Estimates, from a fitted model

# ML-estimated lattice constant c [ångströms]; ML-estimated shear modulus [GPa]; ML-estimated highest phonon frequency [cm⁻¹]; ML-estimated Debye temperature θ_D [K]; ML-estimated average atomic volume [Å³]
PrSi2Ru3 (space group P6/mmm) | 4.303 88 403 409 16.2
Zr5GeAl3 (space group P63/mcm) | 4.845 72 391 378 19.7
NaZn4P3 (space group R-3m) | 15.16 28.6 330 315 18.9
CoRh4P2 (space group P42/mnm) | 4.880 79 408 365 13.0
V0.03Cu0.05Bi2Te2.97 (space group R-3m) | 41.94 18.1 142 154 33
MoIr2.8Nb0.2 (space group P63/mmc) | 6.31 200 231 426 14.5
K1.49Rb1.51Sb2Au3 (space group R-3m) | 23.07 9.9 188 134 31
LaSi2Pt2C (space group I4/mmm) | 9.86 71 730 318 16.4
PrTiAl (space group P4/nmm) | 9.04 34.1 285 289 23
B2MnO3F (space group I4/mmm) | 8.30 56 1372 595 10.1
YSiNi2 (space group P4/nmm) | 9.29 56 352 368 15.6
GaAgHg2S4 (space group I-42m) | 10.69 18.2 355 190 23
Ca2LaTaCu2O8 (space group P4/mmm) | 13.44 78 743 443 12.3
Co1.96Ge0.04P (space group P-62m) | 3.567 84 433 479 11.1
HgAuF4 (space group I4/mcm) | 9.12 15.0 535 168 15.1
Co4Te3Se (space group P-4m2) | 6.54 29.2 265 228 18.6
Ce3Zn2 (space group P4/mbm) | 5.64 17.3 160 167 28
Ca3Ho4O9 (space group R3) | 21.28 63 659 418 14.6
Li2TmBi (space group P63/mmc) | 8.67 26.2 311 219 21
YbBr0.75Cl0.25O (space group R-3m) | 19.57 27.2 507 228 19.3
Ti1.99C0.01N (space group I41/amd) | 6.56 111 635 617 12.5
Nd2Fe14.55Cr2.45C0.71 (space group R-3m) | 11.46 60 420 359 13.4
Ti3MnN2 (space group P63/mmc) | 10.22 120 612 622 11.5
MgNiW3O8 (space group P63mc) | 11.38 84 807 433 10.6